Compound, Symmetry, Case, Functional, Result
Zr12Ge3N19, No. 124, -, ML-r²SCAN, electron-phonon resistivity at 300 K 78 μΩ·cm
Ac3BiS3(11-23) surface, No. 161, from the bulk band edges, ML-HSE, E_vac − E_VBM 4.0 eV